Estimates for ideal, clean interfaces

| formula | functional | remark | work of separation (WoS) [J m⁻²] |
|---|---|---|---|
| Ru5Si3(010)/tetragonal PbTiO3(100) | surrogate r²SCAN+rVV10 | this method failed a lab check: work of separation | 1.8 |
| I-42m NiSi3P4(102) on C2/c LiTa3O8(110) | surrogate r²SCAN+rVV10 | - | 0.36 |
| Mo3B2(100)/CoPt(001) | surrogate r²SCAN+rVV10 | - | 5.15 |
| Pnma TiB(210) on P6/mmm NbB2(10-11) | surrogate r²SCAN+rVV10 | - | 3.79 |